# Machine-learning estimates for materials that may not exist (not calculations)

[ML-r2SCAN+rVV10] HfSe3 homobilayer (remark: this method failed a lab check): work of adhesion = 0.339 J/m2
[ML-r2SCAN+rVV10] PbBi2Te2S2 homobilayer (remark: this method failed a lab check): work of adhesion = 0.291 J/m2
[ML-r2SCAN+rVV10] bilayer CrAg2Se4 (remark: this method failed a lab check): work of adhesion = 0.347 J/m2
[ML-r2SCAN+rVV10] bilayer Ni2SbTe2 (remark: this method failed a lab check): work of adhesion = 0.423 J/m2
[ML-r2SCAN+rVV10] CoNiS4 homobilayer (remark: this method failed a lab check): work of adhesion = 0.791 J/m2
[ML-r2SCAN+rVV10] TaCrSe5 homobilayer (remark: this method failed a lab check): work of adhesion = 0.389 J/m2
[ML-r2SCAN+rVV10] bilayer NiPS3 (remark: this method failed a lab check): work of adhesion = 0.276 J/m2
[ML-r2SCAN+rVV10] Nb2PdTe6 homobilayer (remark: this method failed a lab check): work of adhesion = 0.360 J/m2
[ML-r2SCAN+rVV10] Co(OH)2 homobilayer (remark: this method failed a lab check): work of adhesion = 0.621 J/m2
[ML-r2SCAN+rVV10] Sb2Te2S homobilayer (remark: this method failed a lab check): work of adhesion = 0.308 J/m2
[ML-r2SCAN+rVV10] WCrTe4 homobilayer (remark: this method failed a lab check): work of adhesion = 0.365 J/m2
[ML-r2SCAN+rVV10] CuTe2Cl homobilayer (remark: this method failed a lab check): work of adhesion = 0.329 J/m2
[ML-r2SCAN+rVV10] bilayer CoO2 (remark: this method failed a lab check): work of adhesion = 0.376 J/m2
[ML-r2SCAN+rVV10] NbOBr2 homobilayer (remark: this method failed a lab check): work of adhesion = 0.226 J/m2
[ML-r2SCAN+rVV10] TiTe5 homobilayer (remark: this method failed a lab check): work of adhesion = 0.291 J/m2
[ML-r2SCAN+rVV10] 1T-Ta2CSe2 bilayer (remark: this method failed a lab check): work of adhesion = 0.374 J/m2
[ML-r2SCAN+rVV10] bilayer PbAs2Te4 (remark: this method failed a lab check): work of adhesion = 0.342 J/m2
[ML-r2SCAN+rVV10] CdC4Ru2H4Cl2 homobilayer (remark: this method failed a lab check): work of adhesion = 0.323 J/m2
[ML-r2SCAN+rVV10] bilayer NiBr2 (remark: this method failed a lab check): work of adhesion = 0.220 J/m2
[ML-r2SCAN+rVV10] OsCl2 homobilayer (remark: this method failed a lab check): work of adhesion = 0.255 J/m2
[ML-r2SCAN+rVV10] bilayer Nb2AsS2 (remark: this method failed a lab check): work of adhesion = 0.393 J/m2
[ML-r2SCAN+rVV10] Mn2BiTe2 homobilayer (remark: this method failed a lab check): work of adhesion = 0.408 J/m2
[ML-r2SCAN+rVV10] bilayer PI3 (remark: this method failed a lab check): work of adhesion = 0.202 J/m2
[ML-r2SCAN+rVV10] Nb3SiTe6 homobilayer (remark: this method failed a lab check): work of adhesion = 0.360 J/m2